Estimates for ideal, clean interfaces

cubic titanium nitride (100)/trigonal SrZn2P2(0001)
functional: estimated r2SCAN+rVV10
remark: this method failed a lab check: work of separation
work of separation (WoS): 0.9 J m-2

copper(111)/Si-terminated ruthenium monosilicide (111) stack
functional: estimated r2SCAN+rVV10
remark: this method has passed no lab check, and failed one on pairs that react
interfacial cleavage energy: 3.16 J m-2

cubic niobium(100)/monoclinic niobium diarsenide (20-1)
functional: estimated r2SCAN+rVV10
work of separation (WoS): 4.05 J m-2

tetragonal Bi2OS2(001)/tetragonal zinc indium selenide (100)
functional: estimated r2SCAN+rVV10
work of separation (WoS): 0.25 J m-2

cubic aluminum(100)/hexagonal pentatitanium trisilicide (10-10)
functional: estimated r2SCAN+rVV10
work of separation (WoS): 3.49 J m-2

hexagonal tungsten diselenide (0001)/cubic beryllium telluride (110)
functional: estimated r2SCAN+rVV10
work of separation (WoS): 0.23 J m-2

cobalt(0001)/palladium monosilicide (011) stack
functional: estimated r2SCAN+rVV10
remark: this method has passed no lab check, and failed one on pairs that react
interfacial cleavage energy: 3.3 J m-2

hexagonal hafnium(10-11)/hexagonal cobalt(0001)
functional: estimated r2SCAN+rVV10
work of separation (WoS): 4.39 J m-2

rhombohedral Ti5Al2C3(0001)/orthorhombic yttrium scandate (001)
functional: estimated r2SCAN+rVV10
remark: this method failed a lab check: work of separation
work of separation (WoS): 2.56 J m-2

monoclinic hafnium tritelluride (001)/rhombohedral PtCoO2(11-20)
functional: estimated r2SCAN+rVV10
work of separation (WoS): 1.12 J m-2

Cu3Au(111)/Li-terminated lithium aluminate (101) stack
functional: estimated r2SCAN+rVV10
remark: this method failed a lab check: a work of adhesion's change between two substrates
interfacial cleavage energy: 0.64 J m-2

cubic LuPd(110)/tetragonal NbRu(101)
functional: estimated r2SCAN+rVV10
work of separation (WoS): 3.28 J m-2